Output of a DFT surrogate for possibly hypothetical materials (not first-principles results):

Formula, Symmetry, Method, "Largest thin-film piezoelectric coefficient e31,f [C m⁻²]"
Os₂BaGeS₄, I222, ML-r²SCAN+rVV10 and r²SCAN, 0.288